Surrogate-model predictions

{"formula": "4H-SiC", "sg": "P63mc", "case": "Au in place of one C atom paired with a H interstitial", "xc": "ML-predicted HSE06", "remark": "shallow levels aren't counted", "(-1/-2) level measured from the valence band maximum [eV]": 2.3}
{"formula": "Si3N4", "case": "I_i^+1, β-phase", "xc": "ML-HSE06", "migration barrier [eV]": 0.25}
{"formula": "α-Al2O3", "sg": "R-3c", "case": "S on O's site next to interstitial F", "xc": "ML-estimated HSE06", "binding energy associated with S_O(+1) + F_i(0) → S_O–F_i(+1) [eV]": 2.42}
{"formula": "cubic BAs", "case": "one C atom in place of a host As atom and F occupying one As site side by side", "xc": "estimated HSE06", "equilibrium binding energy at the conduction band's bottom [eV]": 0.03}
{"formula": "Y2O3", "case": "0 state of Te(O) diffusing via V(O), bixbyite", "xc": "ML-r2SCAN", "long-range migration barrier [eV]": 3.01}
{"formula": "alpha-quartz SiO2", "case": "F on O's site next to interstitial Be", "xc": "surrogate HSE06", "binding energy of the pair in charge state -1 [eV]": 0.7}
{"formula": "InGaZnO4", "sg": "P2/m", "case": "Ti on In's site next to Zn on Ga's site, an ordered alloy", "xc": "surrogate HSE06", "binding energy (positive if they attract) (between neutral defects) [eV]": 2.75}
{"formula": "monoclinic HfO2", "case": "one F atom in an interstitial position paired with Nb on the Hf sublattice at nearest-neighbour distance", "xc": "estimated HSE06", "energy gain upon Nb_Hf(-1) + F_i(-1) → Nb_Hf–F_i(-2) [eV]": -0.03}